Compound & Space group & Method & Stiffness matrix element C$_{44}$ [GPa] \\
\hline
KPbPS4 & Pnma & ML-r2SCAN+rVV10 & 7.8 \\
tetragonal PtAl$_3$Y$_{12}$ & P4/mmm & ML-r2SCAN & 33.5 \\
rhombohedral Ru$_3$Ir$_2$Sr & R3c & ML-r2SCAN & 50.7 \\
TlTmTe2 & R-3m & ML-r2SCAN+rVV10 & 28.5 \\
hexagonal ordered Hf$_{0.5}$Zr$_{0.5}$Ni$_2$Cu & P$\bar{6}$m2 & ML-r2SCAN & 54.6 \\
rhombohedral ordered Mg$_{0.5}$Zn$_{0.5}$Ag$_2$ & R32 & ML-r2SCAN & 22.7 \\
rhombohedral V$_5$O$_6$ & R$\bar{3}$ & ML-r2SCAN+U and HSE06 & 95.8 \\
Zr3Ta2 & C2/c & ML-r2SCAN & 35.5 \\
triclinic Ga$_9$ScBa$_3$O$_{18}$ & P1 & ML-r2SCAN & 43.1 \\
GaZnF3 & Pm-3m & ML-r2SCAN+U & 19.6 \\
orthorhombic Cu$_3$CoZn$_2$Nb$_2$Sc$_4$ & Pmmm & ML-r2SCAN & 51.7 \\
monoclinic In$_2$Pb$_2$SrO$_8$ & P2$_1$/m & ML-r2SCAN+U & 43.4 \\
orthorhombic AuSr$_3$Ge$_3$ & Imm2 & ML-r2SCAN & 25.5 \\
hexagonal SnAgY & P6$_3$mc & ML-r2SCAN & 54.6 \\
tetragonal CoMnHfP$_2$ & I$\bar{4}$m2 & ML-r2SCAN & 127.4 \\
tetragonal ordered Ga$_{0.2}$Al$_{0.8}$As & I$\bar{4}$ & ML-r2SCAN+rVV10 & 53.5 \\
cubic Zn$_2$Ti$_3$N & P4$_1$32 & ML-r2SCAN & 104.2 \\
hexagonal PdMgDy & P$\bar{6}$2m & ML-r2SCAN & 26.4 \\
tetragonal Co$_6$Sr$_2$P$_5$ & I4/mmm & ML-r2SCAN & 57.2 \\
trigonal RhZn$_3$Ti$_2$Zr$_{12}$Ba$_2$ & P$\bar{3}$m1 & ML-r2SCAN & 30.2 \\
tetragonal Ag$_4$NiO & I4/mmm & ML-r2SCAN & 28.1 \\
orthorhombic Au$_2$Ni$_6$In$_3$Sc$_9$Sr$_3$ & Immm & ML-r2SCAN & 27.7 \\
hexagonal In$_3$Ti$_{12}$Ge$_3$C$_4$N$_2$ & P$\bar{6}$ & ML-r2SCAN & 108.8 \\
Y8In3SnRh4 & P4mm & ML-r2SCAN & 35.7 \\